Estimates, from a fitted model

# ML-estimated highest zone-centre phonon frequency [cm⁻¹]; ML-estimated volume per atom [Å³]
NiH<sub>4</sub>N<sub>2</sub>Cl<sub>2</sub>O<sub>6</sub> | 3200, 11.90
Os<sub>6</sub>Pd intermetallic | 230, 14.09
Cs2LiInBr6 | 240, 33.2
yttrium cobalt tin oxide (Y<sub>2</sub>CoSnO<sub>6</sub>) | 670, 12.25
AgP2Br | 450, 23.1
Li<sub>2</sub>Cd(WO<sub>4</sub>)<sub>2</sub> | 910, 11.77
Li<sub>2</sub>Ta<sub>3</sub>PO<sub>11</sub> | 1100, 11.89
Dy3Co3Sb4Te15 | 200, 28.4
Mn<sub>3</sub>SeO<sub>6</sub> | 850, 12.68
As1.42Sb0.58O3 (P21/c) | 820, 16.06
Zr<sub>1.0104</sub>Hf<sub>0.0097</sub>Si<sub>0.9709</sub>P<sub>0.0072</sub>As<sub>0.0001</sub>O<sub>4</sub> | 1000, 10.86
Ti3MnS6 | 380, 18.01
tripotassium phosphate | 1000, 16.42
AgInS3O8 | 1100, 14.47
BeGeAs<sub>2</sub> | 560, 19.59
Zr2NC | 570, 12.38
iron manganese fluoride (Fe<sub>0.94</sub>Mn<sub>0.06</sub>F<sub>3</sub>) | 620, 13.04
Re2In4O13 | 880, 12.06
FeH<sub>4</sub>C<sub>6</sub>I<sub>2</sub>N<sub>2</sub> | 3400, 16.46
sodium potassium fluoride (Na<sub>0.95</sub>K<sub>0.05</sub>F) | 280, 12.86
strontium scandate | 670, 12.64
dysprosium iron selenide (DyFeSe<sub>3</sub>) | 240, 21.7
Gd2ZnGeO6 | 700, 11.69
NiC<sub>2</sub>N<sub>2</sub>O<sub>2</sub> | 2400, 11.90